# Surrogate-model predictions

ML-r²SCAN+rVV10 predicts that neutral V(S) in K2HfS3 (C2/m) has a change in total supercell magnetisation on introducing a vacancy of 0.008 μ_B.
ML-r2SCAN predicts that neutral V(Hf) in HfIr3 (I4/mmm) has a change in total supercell magnetisation on introducing a vacancy of 0.004 μ_B.